Estimated by a model fitted to DFT

formula, system, method, migration barrier [eV]
wurtzite GaN, "migration of the Ta_Ga–V_Ga pair, q = -2", ML-estimated DFT (r2SCAN), 2.48
wurtzite ZnO, "cobalt diffusing interstitially, q = +3", ML-estimated hybrid DFT (HSE06), 1.39